## LaTa3O9 (space group P2_1/m, No. 11)
ML-r2SCAN shifted to the HSE06 gap results
refractive index at long wavelengths: 2.14

## C10H20N2O8 (space group Pc, No. 7)
ML-r2SCAN+rVV10 shifted to the HSE06 gap results
refractive index at long wavelengths: 1.585

## Mg2AgO2Cl (space group R-3m, No. 166)
ML-r2SCAN shifted to the HSE06 gap results
refractive index at long wavelengths: 1.92

## GaHfSe3 (space group P-3m1, No. 164)
ML-r2SCAN shifted to the HSE06 gap results
refractive index at long wavelengths: 2.88

## Na10O3Br4 (space group I4/mmm, No. 139)
ML-r2SCAN shifted to the HSE06 gap results
refractive index at long wavelengths: 1.66

## Ta3AsN6O24 (space group R3, No. 146)
ML-r2SCAN shifted to the HSE06 gap results
refractive index at long wavelengths: 1.83

## Rb4Bi2S5 (space group Pnma, No. 62)
ML-r2SCAN+rVV10 shifted to the HSE06 gap results
refractive index at long wavelengths: 2.22

## Cs2Cu3Ag4I9 (space group C2/c, No. 15)
ML-r2SCAN+rVV10 shifted to the HSE06 gap results
refractive index at long wavelengths: 2.14

## Sr2Fe14CoCu2O27 (space group P-42m, No. 111)
ML-r2SCAN+U shifted to the HSE06 gap results
refractive index at long wavelengths: 2.32

## Cs2Sn2Ge2O7 (space group P-3m1, No. 164)
ML-r2SCAN shifted to the HSE06 gap results
refractive index at long wavelengths: 1.88

## CeIn3Ga6P9N (space group P-1, No. 2)
ML-r2SCAN shifted to the HSE06 gap results
refractive index at long wavelengths: 2.96

## RbBiSiO4 (space group P2_1/m, No. 11)
ML-r2SCAN shifted to the HSE06 gap results
refractive index at long wavelengths: 1.81

## Sr2MgWO6 (space group C2/m, No. 12)
ML-r2SCAN shifted to the HSE06 gap results
refractive index at long wavelengths: 2.03

## MgMn3Tl2Ge3F18 (space group Pnma, No. 62)
ML-r2SCAN+U shifted to the HSE06 gap results
refractive index at long wavelengths: 1.60

## ordered AlAs0.5P0.5 (space group P3m1, No. 156)
ML-r2SCAN shifted to the HSE06 gap results
refractive index at long wavelengths: 2.77

## SrCo(CO3)2 (space group P-1, No. 2)
ML-r2SCAN+U shifted to the HSE06 gap results
refractive index at long wavelengths: 1.69

## Mg4Cu5S2O13 (space group P2_12_12_1, No. 19)
ML-r2SCAN+U shifted to the HSE06 gap results
refractive index at long wavelengths: 1.85

## BeAl4S7 (space group C2)
ML-r2SCAN shifted to the HSE06 gap results
refractive index at long wavelengths: 2.17

## BaNaSiAgO4 (space group Cmm2, No. 35)
ML-r2SCAN shifted to the HSE06 gap results
refractive index at long wavelengths: 1.80

## PrScFe4SiO11 (space group Pnc2)
ML-r2SCAN+U shifted to the HSE06 gap results
refractive index at long wavelengths: 2.10

## Pr2CeTe5 (space group Pnma, No. 62)
ML-r2SCAN shifted to the HSE06 gap results
refractive index at long wavelengths: 3.55

## BiGeSe4 (space group Pbcn, No. 60)
ML-r2SCAN+rVV10 shifted to the HSE06 gap results
refractive index at long wavelengths: 3.17

## Cs3AsS3 (space group P213)
ML-r2SCAN+rVV10 shifted to the HSE06 gap results
refractive index at long wavelengths: 1.94

## Sr3Zn6Fe3S4O8 (space group P3m1, No. 156)
ML-r2SCAN+U shifted to the HSE06 gap results
refractive index at long wavelengths: 2.08

## Cd2MgWO6 (space group P21/c)
ML-r2SCAN shifted to the HSE06 gap results
refractive index at long wavelengths: 2.20

## NaBeH3 (space group P21/c)
ML-r2SCAN shifted to the HSE06 gap results
refractive index at long wavelengths: 1.65

## NaLi2PaS4 (space group P2/m, No. 10)
ML-r2SCAN shifted to the HSE06 gap results
refractive index at long wavelengths: 2.33

## K3Ba2UTe6 (space group C2/m)
ML-r2SCAN+rVV10 shifted to the HSE06 gap results
refractive index at long wavelengths: 2.45

## PdSe2Br6 (space group P-1, No. 2)
ML-r2SCAN+rVV10 shifted to the HSE06 gap results
refractive index at long wavelengths: 2.44

## ScV3O9 (space group C2221)
ML-r2SCAN shifted to the HSE06 gap results
refractive index at long wavelengths: 2.01

## Hf3Te3S2O (space group P2_1, No. 4)
ML-r2SCAN+rVV10 shifted to the HSE06 gap results
refractive index at long wavelengths: 3.11

## Ta5Ga2Cu3P5Ir5 (space group F-43m, No. 216)
ML-r2SCAN shifted to the HSE06 gap results
refractive index at long wavelengths: 4.36